Estimated by a model fitted to DFT

## Al(110) on SrZn₂P₂(0001)
ML-estimated r2SCAN+rVV10 results
remark: this method failed a lab check: work of separation
ideal work of separation: 1 J/m2

## VB₂(10-12) on BaAg₅(0001)
ML-estimated r2SCAN+rVV10 results
ideal work of separation: 2.3 J/m2

## Pm-3m MgAg(111) on P6/mmm YSi2(11-20)
ML-estimated r2SCAN+rVV10 results
ideal work of separation: 1.8 J/m2

## I4/mmm Rb2HgO2(001) on Pnma Sr2Sn(001)
ML-estimated r2SCAN+rVV10 results
ideal work of separation: 0.5 J/m2